Machine-learning estimates, not calculations

We ran surrogate r²SCAN+rVV10 on AuZn(100) (Pm-3m) on Hf5Te4(110) (I4/m) and found that its work of separation per unit area is 1.43 J/m2. When Ta2C(10-10) (P-3m1) on MgSe2(100) (Pa-3) is calculated with surrogate r²SCAN+rVV10 (remark: this method failed a lab check: work of separation), the work of separation per unit area is 3.42 J/m2. When P6/mmm VB2(10-11) on Fm-3m CeO2(110) is calculated with surrogate r²SCAN+rVV10 (remark: this method failed a lab check: work of separation), the work of separation per unit area is 1.38 J/m2. When P-6m2 MoP(10-10) on I4/mmm CaO2(001) is calculated with surrogate r²SCAN+rVV10 (remark: this method failed a lab check: work of separation), the work of separation per unit area is 3.99 J/m2. We ran surrogate r²SCAN+rVV10 on Cu(110) (Fm-3m) on SrCN2(11-20) (R-3m) (remark: this method failed a lab check: work of separation) and found that its work of separation per unit area is 0.96 J/m2. We ran surrogate r²SCAN+rVV10 on YB2(10-11) (P6/mmm) on NbAu2(10-11) (P6/mmm) and found that its work of separation per unit area is 2.68 J/m2. We ran surrogate r²SCAN+rVV10 on Cu3Al(100) (Pmmn) on BeF2(10-10) (P3121) (remark: this method failed a lab check: work of separation) and found that its work of separation per unit area is 0.77 J/m2. When Ta2B(211) (I4/mcm) on Mo2B(211) (I4/mcm) is calculated with surrogate r²SCAN+rVV10, the work of separation per unit area is 5.6 J/m2. We ran surrogate r²SCAN+rVV10 on CuSe2(101) (Pnnm) on PtSn2(110) (Fm-3m) and found that its work of separation per unit area is 0.75 J/m2. We ran surrogate r²SCAN+rVV10 on NbN(100) (Fm-3m) on LuMg(100) (Pm-3m) and found that its work of separation per unit area is 2.46 J/m2. We ran surrogate r²SCAN+rVV10 on Ta(110) (Im-3m) on IrF3(10-14) (R-3c) (remark: this method failed a lab check: work of separation) and found that its work of separation per unit area is 4.87 J/m2. When NbPd3(001) (I4/mmm) on Fe3O4(100) (Fd-3m) is calculated with surrogate r²SCAN+rVV10, the work of separation per unit area is 2.68 J/m2.